Approximate values from a learned model for real and hypothetical materials (not first-principles results):

Calculations on NiGe (001) (Pnma) on top of ZnS (10-10) (P6_3mc) [4H polytype] with ML-r2SCAN+rVV10 (remark: this method failed a lab check) yield an ideal work of separation (W_sep) of 0.98 J m⁻².
With ML-RPBE, we obtain for Ti3La6O5Se9(11-1) surface [C2/m] a DFT-RPBE adsorption energy E_ads of C of 3.76 eV.
With an ML model of a dielectric-dependent hybrid+SOC, we obtain for a LaAl0.25Y0.75O3/BaSnO3 heterostructure, pseudomorphic on BaSn0.5Ge0.5O3(001) (remark: this method failed a lab check) a CBO (BaSnO3 − LaAl0.25Y0.75O3) of -3.75 eV.
Calculations on SiW [Cmcm] with ML-r2SCAN+rVV10 yield an intraband plasma frequency of 3.98 eV.